{"compound": "Rb3AgSi4", "space_group": "Pmmn", "method": "ML-r2SCAN", "estimated least direct gap [eV]": 1.4}
{"compound": "trigonal LaOsSbO6", "space_group": "P312", "method": "ML-PBEsol+U", "ionic permittivity": 11}